A fitted model's guesses for possibly hypothetical materials (not first-principles results).

[ML-r2SCAN] AgMoTiO4 [C2/m]: mean field temperature = 282 K